Machine-learning estimates:

ML-GGA-PBEsol run on PaV2Ge [Fm-3m] finished: Young's modulus E = 141 GPa